ML estimates for possibly hypothetical materials (not simulated directly).

CaTi4Cu5 (No. 194) was studied in ML-r2SCAN meta-GGA, where its formation enthalpy equals -0.04 eV per atom. Within ML-r2SCAN meta-GGA, Mg3RhSn2 (No. 71) is found to have a bulk modulus of 64 GPa. Zn2MnSe3 (No. 15) was studied in ML-HSE06 hybrid DFT, where its electronic contribution to the dielectric constant equals 6.38. Within ML-r2SCAN+rVV10, C13H18IClO3 (P21) is found to have an effective hole mass of 10.4 m0. Within ML-r2SCAN meta-GGA, a dilute Zr dopant in La (No. 194) is found to have an E_sol relative to the pure solute element of 0.65 eV. A vanadium-on-niobium antisite defect in Wadsley–Roth Nb9VO25 (under the most favorable growth conditions for the defect) was studied in ML-r2SCAN with HSE06 band edges (remark: further charges may be stable), where its midgap formation energy equals 0.15 eV. Within ML-r2SCAN with HSE06 band edges, the IrSn2/AlGaSb2(110) interface (remark: this method failed a lab check) is found to have an E_c − E_F at the interface of 0.48 eV. Ce(111) bonded to Si-terminated W5Si3(110) was studied in ML-r2SCAN+rVV10 (remark: this method failed a lab check), where its interface separation energy equals 3.21 J/m2. A neutral Te vacancy in TlSbTe2 (P-1) (Te-rich) was studied in ML-r2SCAN+rVV10, where its formation energy equals 1.31 eV. Within ML-r2SCAN meta-GGA, amorphous Hf47W31Mo22 oxide (remark: a learned potential made the glass) is found to have a low-frequency dielectric constant of 12.6. Mo3Si on β-Ga2O3(100) was studied in ML-r2SCAN meta-GGA, where its interfacial energy γ equals 1.31 J/m2. Mg2VO5 (No. 62) was studied in ML-HSE06 hybrid DFT, where its estimated band-gap energy equals 3.33 eV.